compound & space group & theory & unscreened plasma frequency [eV] \\
\hline
Ba$_3$N & P6$_3$/mcm & ML-r²SCAN+rVV10 & 1.9 \\
La6Zn5In & Cmmm & ML-r2SCAN & 3.0 \\
Rh$_2$Mo & Fmmm & ML-r2SCAN & 6.1 \\
YSn$_2$Pd$_5$ & I4/mmm & ML-r2SCAN & 4.2 \\